Predictions of a model fitted to DFT for real and hypothetical materials (not simulated directly):

Formula, Space group, Method, Work function Φ [eV]
Zr2WZn3 (10-10), "R-3, #148", ML-DFT (r2SCAN), 3.80
diiron arsenide (100), "P4/nmm, #129", ML-DFT (r2SCAN), 4.48